Pb8CaSi6O21 (space group R-3c) by ML-r2SCAN+U shifted to the HSE06 gap → refractive index at long wavelengths 1.96
C12H21FO (space group P21) by ML-r2SCAN+rVV10 shifted to the HSE06 gap → refractive index at long wavelengths 1.578
AgGa2Se3I (space group Cm) by ML-r2SCAN+rVV10 shifted to the HSE06 gap → refractive index at long wavelengths 2.54
FeBTe2Br14 (space group P1) by ML-r2SCAN+U shifted to the HSE06 gap → refractive index at long wavelengths 2.17
Rb3CuO3 (space group P21/c) by ML-r2SCAN+U shifted to the HSE06 gap → refractive index at long wavelengths 1.89
CdHAsO3 (space group R-3m) by ML-r2SCAN shifted to the HSE06 gap → refractive index at long wavelengths 1.81
InHf5(PO4)6 (space group P1) by ML-r2SCAN+U shifted to the HSE06 gap → refractive index at long wavelengths 1.75
LiFe2P3O10 (space group P21/m) by ML-r2SCAN+U shifted to the HSE06 gap → refractive index at long wavelengths 1.67